These calculated values have been blurred a little, so none is exact.

For the CBO (film relative to the substrate) of the layered LiNbO2(0001)/orthorhombic Ca2SnO4(010) interface, approximate r2SCAN+rVV10 with HSE06 band edges yields 0.74 eV.
The site energy w.r.t. the main interface site (substitutional, bulk-like Si) obtained with approximate r²SCAN for Pb in place of Ge or Si at the interface of Si on Si0.75Ge0.25(001) (1.66×10¹⁴ per cm²) (remark: the alloy is an ordered stand-in) is 0.1 eV.
We consider the junction between Ba0.5Pb0.5Hf0.25Ti0.75O3 and La0.5Bi0.5InO3, pseudomorphic on La0.5Bi0.5InO3(001), for which the approximate dielectric-dependent hybrid + SOC VBO (first layer relative to the second layer) is -0.2 eV.
Applied to a F–Ta defect pair (F_O–Ta_Hf) in monoclinic HfZrO4 (hafnium zirconate) (Pc, no. 7, modeled as an ordered alloy), approximate HSE gives the metastable trap level Et − Ev (+/0) as about 4.76 eV.
In the approximate r2SCAN+rVV10 with HSE06 band edges description of LaOBr on In2Se3-oct (remark: this method failed a lab check: barrier for holes), the VBO (bottom layer relative to the top layer) is 1.0 eV.
Turning to Lu on Hf's site next to Sc on Hf's site in monoclinic HfO2 (P21/c), the approximate HSE metastable trap depth Ec − Et (0/−) amounts to 4.41 eV.
